A fitted model's guesses for real and hypothetical materials (not first-principles results).

At the ML-HSE level, LaCuSSe (space group No. 14) shows an estimated E_gap of 1.71 eV.
At the ML-r²SCAN level, a-Si0.43Zr0.4Nb0.17O2.085 (remark: a learned potential made the glass) shows a static relative permittivity of 11.4.
According to ML-HSE, Rb2MnH6 (space group No. 186) has a ΔHf of -0.17 eV/atom.
At the ML-r2SCAN with HSE06 band edges level, H in an interstitial position in Ge (space group No. 227) (in the growth that favours it most) (remark: further charges may be stable) shows a formation energy with the Fermi level at midgap of 2.07 eV.
According to ML-r2SCAN+rVV10, Ba4NaZn5SiAs2S14 (space group P-1) has a hole effective mass mh* of 4.6 m₀.
At the ML model of the study of adsorption in HSE06 (starting from r2SCAN's structures) level, Al4ScC4(001) surface (space group No. 87) shows an E_ads of OH (HSE06) of -1.09 eV.
According to ML-r²SCAN, a-W0.48B0.52 (remark: a learned potential made the glass) has a formation energy of 0.00 eV/atom.
At the ML-r2SCAN+rVV10 level, a tetragonal ZrSiS (001)/orthorhombic BeSiN2 (100) junction (remark: this method failed a lab check) shows an interfacial work of separation of 0.78 J/m2.
According to ML-r2SCAN+U+rVV10, FeBr3 (space group No. 148) (at 300 K) has a lattice thermal conductivity without isotope scattering of 2.16 W/m·K.
At the ML-DD-RSH-CAM level, N on O's site in BaGeTeO6 (space group P312) (remark: further charges may be stable) shows an E(0/1+) - E_VBM of 2.82 eV.
At the ML-r²SCAN level, LaSiH6 (space group No. 13) shows a ΔHf of -0.31 eV/atom.
At the ML-r2SCAN, quasi-harmonic to first order level, Li4NbVZn (space group No. 63) shows a mean linear thermal expansion coefficient at room temperature from r2SCAN of 23.7 10⁻⁶/K.
According to ML-r2SCAN+rVV10, Ca16Mg7ZrBi16 (space group P1) has a compression modulus of 35.8 GPa.
According to ML-r²SCAN, SnSi23O48 (space group Cmmm) has an estimated E_gap of 5.60 eV.
According to ML-HSE, vanadium replacing Ga in wurtz-stannite AgCd2GaS4 (remark: further charges may be stable) has an E(0/1+) - E_VBM of 0.76 eV.
At the ML-r2SCAN+rVV10 with HSE06 band edges level, cubic La2Sn2O7 (100) covered by cubic ThSe (100) (remark: this method failed a lab check) shows an electron barrier height of 0.11 eV.
According to ML-r²SCAN, Y2Zn2Al (space group No. 71) has a plasma frequency of 3.93 eV.
At the ML-r²SCAN level, Pd3SnO8 (space group No. 11) shows an εs of 13.1.
According to ML-r2SCAN+rVV10 on a learned potential's paths, Ba_i diffusion in Ba5Sn2P6 (space group No. 55) (ion charge: 2, path: the easiest) has an activation barrier for hopping of 0.77 eV.
At the ML-r2SCAN+rVV10 level, a neutral missing In atom in LiInSe2 (space group No. 122) (In-rich) shows a ΔEf of 4.66 eV.
According to ML-HSE, a-La0.46Ta0.39Si0.15O1.965 (remark: a learned potential made the glass) has an estimated E_gap (incl. tail states) of 5.16 eV.
At the ML-r2SCAN+rVV10 level, a cubic CsH (100)/rhombohedral GeSb2Te4 (0001) junction (remark: this method failed a lab check) shows an interfacial work of separation of 0.21 J/m2.
According to ML-r²SCAN, the (010) surface of Na2SrZnAs2 (space group Pmc21) has a surface energy of 0.51 J/m2.
According to ML-HSE, Mg replacing Cu in wurtzite-stannite Cu2ZnSiS4 (remark: further charges may be stable) has an E(0/1+) - E_VBM of 2.56 eV.
According to ML-r2SCAN+rVV10, Rb3LaGa2Se6 (space group No. 12) has a ΔHf of -1.36 eV/atom.
At the ML-r²SCAN level, LiRh2Ir2Pd (space group P4/mmm) shows a compression modulus of 211 GPa.
At the ML-r²SCAN level, Ga9SbRu3O22 (space group No. 15) shows an effective mass of electrons of 12.5 m₀.
At the ML-r²SCAN level, a neutral Sr vacancy in MgSr3O4 (space group Pmn21) (Sr-rich) shows a ΔEf of 7.61 eV.
According to ML-RPBE, the (001) surface of MnTh3CN3 (space group I4/mmm) has an Ead of H using RPBE of -0.14 eV.
According to ML-r2SCAN+U+rVV10, Cs8Mn2Fe4Cl23 (space group No. 82) has an estimated E_gap of 0.81 eV.
According to ML-r²SCAN, CaNi2PdP (space group I4mm) has an estimated E_gap of 0.00 eV.
At the ML-r2SCAN+rVV10 level, a-Si0.77B0.14Li0.09O1.795 (remark: a learned potential made the glass) shows a mass density ρm of 2.19 g cm⁻³.